Machine-learning estimates, not calculations

When Hf interstitial migration in bulk 2H-tungsten disulfide [P6_3/mmc, no. 194] (doubly positive) is calculated with ML-r2SCAN meta-GGA, the migration barrier is 1.56 eV.

We ran estimated HSE06 hybrid DFT on As on Si's site next to interstitial K in zinc-blende SiGe [F-43m] (an ordered alloy) and found that its association energy (neutral defects, positive if bound) is 0.13 eV.

We ran estimated HSE06 hybrid DFT on the Hf(Ga)–O(N) center in hexagonal gallium nitride (remark: shallow levels aren't counted) and found that its (0/+2) charge transition level above the VBM is 3.06 eV.

When Cl on O's site next to Hf on Y's site in cubic Y2O3 [Ia-3] is calculated with surrogate HSE06 hybrid DFT (remark: shallow levels aren't counted), the (+2/+4) charge transition level above the VBM is 0 eV.

When Nb on In's site next to interstitial N in InGaZnO4 [P2/m] (an ordered alloy) is calculated with estimated HSE06 hybrid DFT, the association energy (neutral defects, positive if bound) is 2.14 eV.

We ran ML-estimated HSE06 hybrid DFT on the As(Si)–Ni(i) center in 4H-silicon carbide [P6_3mc, no. 186] and found that its association energy ((As(Si)-Ni(i)) (q = 0) formed from As(Si) (q = +1) + Ni(i) (q = -1), positive if bound) is 0.68 eV.

When Ca interstitial migration in rhombohedral lanthanum aluminate [R-3c, no. 167] (doubly positive) is calculated with ML-HSE06 hybrid DFT, the migration barrier is 1.54 eV.

When Nb on Ca's site next to Y on Ca's site in CaF2 [Fm-3m] is calculated with ML-estimated HSE06 hybrid DFT, the association energy (neutral defects, positive if bound) is 1.12 eV.

When Y migration by the vacancy mechanism in TiO2 [I41/amd] (anatase, on Ti's site, paired with a vacancy of Ti, charge -5) is calculated with ML-r2SCAN meta-GGA, the migration barrier is 2.23 eV.

When the Se(O)–O(i) center in monoclinic hafnium oxide is calculated with ML-predicted HSE06 hybrid DFT (remark: shallow levels aren't counted), the (0/+2) charge transition level above the VBM is 2.4 eV.

We ran ML-estimated HSE06 hybrid DFT on F on O's site next to interstitial K in MgO [Fm-3m] (remark: shallow levels aren't counted) and found that its (0/+2) charge transition level above the VBM is 6.18 eV.

When the Al(Zn)–Sc(Zn) center in sphalerite (zinc sulfide) is calculated with estimated HSE06 hybrid DFT, the association energy ((Al(Zn)-Sc(Zn)) (q = +2) formed from Al(Zn) (q = +1) + Sc(Zn) (q = +1), positive if bound) is -0.32 eV.

We ran surrogate HSE06 hybrid DFT on the As(O)–Cl(O) center in zincite (zinc oxide) and found that its association energy ((As(O)-Cl(O)) (q = 0) formed from As(O) (q = -1) + Cl(O) (q = +1), positive if bound) is 0.44 eV.

We ran ML-HSE06 hybrid DFT on vanadium interstitial migration in zinc-blende aluminum arsenide [F-43m, no. 216] (doubly positive) and found that its migration barrier is 1.65 eV.

We ran ML-estimated HSE06 hybrid DFT on the Fe(Al)–Ta(Al) center in θ-alumina and found that its association energy ((Fe(Al)-Ta(Al)) (q = 0) formed from Fe(Al) (q = -1) + Ta(Al) (q = +1), positive if bound) is 1.08 eV.

When Ti on Cd's site next to interstitial N in zinc-blende CdTe [F-43m] is calculated with estimated HSE06 hybrid DFT (remark: shallow levels aren't counted), the (0/+1) charge transition level above the VBM is 1.22 eV.